BaScAgS3 [Cmcm] by ML-r²SCAN+rVV10 -> E_f -1.80 eV per atom
In8As7P [#216], point defect As(i) by ML-DFT-HSE06 (remark: further charges may be stable) -> donor level (0/+1) above Ev 0.47 eV
Pt3Ga in contact with a-Al2O3 by ML-DFT-r2SCAN (remark: a learned potential made the glass) -> ideal work of separation with unrelaxed surfaces 1.17 J/m^2
Nb2ReC2(201) surface [#127] by an ML model of the study of adsorption in HSE06+D4 (starting from r²SCAN+rVV10's structures) -> ΔE_S* (HSE06+D4) -2.62 eV
Zr2TiO6(-212) surface [#2] by ML-DFT-r2SCAN -> IP 7.21 eV
Hg2Be2BaTe5 [I-4m2], neutral Be vacancy, Be-rich by ML-r²SCAN+rVV10 -> energy of formation 1.60 eV
amorphous S68Sc26Y6 oxynitride with 40% N by ML-DFT-r2SCAN (remark: a learned potential made the glass) -> estimated band gap (tail states included) 2.77 eV
LaMnGaO5 [#55] by ML-DFT-r2SCAN -> high-frequency dielectric constant 5.27
β-Al1.5In0.5O3/β-Al1.5Ga0.5O3 on β-Ga2O3(010) by an ML model of a dielectric-dependent hybrid + spin-orbit coupling (remark: this method failed a lab check) -> barrier height for electrons going from β-Al1.5In0.5O3 to β-Al1.5Ga0.5O3 0.66 eV
Ho3Cu4Ni2 [#191] by ML-DFT-r2SCAN -> intraband plasma frequency 4.18 eV
Ho3PON4 [#140], point defect Zn(i) by an ML model of the study of a defect (r²SCAN, against HSE06's band edges) (remark: further charges may be stable) -> defect formation energy at mid-gap under the most favorable growth conditions 5.16 eV
Ga7Te10(01-12) (R32) contacted by Ti2InN(0001) (P63/mmc) by ML-r²SCAN+rVV10 with HSE06 band edges (remark: this method failed a lab check) -> Schottky barrier height for electrons 0.85 eV
Mg16Sn16BiP31 [#5] by ML-DFT-HSE06 -> estimated electronic band gap 1.82 eV
Fe2CoAl [#216] by ML-DFT-r2SCAN -> intraband plasma frequency 6.16 eV
La2GaN3 [C2/c], Cu on Ga's site by ML-DFT-HSE06 (remark: further charges may be stable) -> donor level (0/+1) above Ev 0.51 eV
Fm-3m SrO(100) on Fd-3m Si(110), fit 2 by ML-r²SCAN+rVV10 (remark: this method failed a lab check) -> work of separation 0.92 J/m^2
interface of In0.5625Al0.4375As0.25P0.75 with In0.125Al0.375Ga0.5Sb on a (001) GaSb substrate by ML-HSE06 + spin-orbit coupling (remark: this method failed a lab check) -> barrier height for electrons going from In0.5625Al0.4375As0.25P0.75 to In0.125Al0.375Ga0.5Sb 0.49 eV
C2/c LuNbO4(110) on Fm-3m MgO(100) by ML-r²SCAN+rVV10 (remark: this method failed a lab check) -> work of separation 1.11 J/m^2
ZrRuO4(11-1) surface [#13], from the bulk band edges by ML-DFT-r2SCAN -> IP 5.63 eV
apatite-type SVAP(10-10) surface, from the bulk band edges by ML-DFT-r2SCAN -> IP 6.65 eV
glassy La17.2Mg11.6Si11.2O59.9 by an ML model of a learned potential -> mass density 4.65 g/cm³
LaRh4In [F-43m], (110) surface by an ML model of the study of adsorption in HSE06+D4 (starting from r²SCAN's structures) -> ΔE_ads(CO) at the HSE06-D4 level -2.66 eV
Li3TiSe4(100) surface [#215] by ML-r²SCAN+rVV10 -> E_surf 0.29 J/m^2
TaNb3Bi4O16(100) surface [#198] by ML-DFT-r2SCAN -> IP 7.03 eV